Calculated results with some random noise added

formula; space group; case; method; remark; result
α-Al2O3; R-3c; Hf(Al)–Ga(Al) complex; approximate HSE06; -; binding energy (positive if they attract) (Ga_Al(0) + Hf_Al(-1) → Ga_Al–Hf_Al(-1)) 2.16 eV
cubic CaF2; -; O(F)–Na(Ca) complex; approximate HSE06; -; transition level above valence band (-1/-2) 5.04 eV
GaN; -; Fe(Ga)–As(N) complex; approximate HSE06; -; binding energy (positive if they attract) (As_N(+1) + Fe_Ga(0) → As_N–Fe_Ga(+1)) 0.66 eV
β-Ga2O3; C2/m; V(Ga)–Be(Ga) complex; approximate HSE06; Be_Ga–v_Ga can rearrange into a lower defect; transition level above valence band (-2/-3) 2.7 eV